ML-r²SCAN+rVV10 predicts that a CuGa5Te8(110) slab (space group #111) has a surface energy of 0.49 J/m2.

ML-r²SCAN with HSE06 band edges predicts that the YPd3/SiGe(110) interface (remark: this method failed a lab check) has an electron barrier of 0.73 eV.

ML-r²SCANh gives Ag2HgSiTe4 (space group I-4) (remark: without LO-TO splitting) a highest zone-center phonon of 340 cm-1.

ML-r²SCAN+rVV10 with HSE06 band edges gives S on Zn's site in Zn4PoS3 (space group R3m) (in the growth that favours it most) (remark: further charges may be stable) a formation energy with Fermi level in mid gap of 2.57 eV.

ML-DFT-HSE06 gives Cd3S2Cl2 (space group Pbcm) an electronic permittivity of 4.56.

ML-r²SCAN+U gives NiSc4O8 (space group #65) an electron effective mass of 1.98 m_e.

ML-DFT-r2SCAN gives a MgAg2Au(110) slab (space group #225) an adsorption energy of H by r2SCAN of 0.00 eV.

ML-r²SCAN+rVV10 predicts that C20H14N4O4 (space group #139) has an electron effective mass of 5.0 m_e.

ML-DFT-r2SCAN predicts that Ti4GaGe (space group #174) has a plasma frequency of 2.56 eV.

ML-DFT-r2SCAN gives largely disordered BaTa/HfO2 (remark: a learned potential made the glass) a unrelaxed work of separation of 2.83 J/m².

ML-r²SCAN+rVV10 gives K3YAc2Te6 (space group #12) (T = 300 K) an isotopically pure lattice thermal conductivity of 1.92 W/(m K).

ML-DFT-HSE06 predicts that a RbCr5S8(010) slab (space group #12) (from the bulk band edges) has an ionization potential of 5.94 eV.

ML-RPBE gives the (104) surface of Zn11InPPd2Rh (space group I4/mmm) an adsorption energy of H by RPBE of -0.05 eV.

ML-r²SCAN+rVV10 gives glassy Si0.53Mg0.42B0.05O0.698N0.571 (remark: a learned potential made the glass) a Young's modulus of 143 GPa.

ML-r²SCAN+rVV10 predicts that Rh(001) on a TaB(111) (CrB type) substrate (remark: this method failed a lab check) has a work of separation of 5.53 J/m².

ML-r²SCAN+rVV10 with HSE06 band edges predicts that the ZrN(100)–SnS2 monolayer interface (remark: this method failed a lab check) has an electron barrier of 0.18 eV.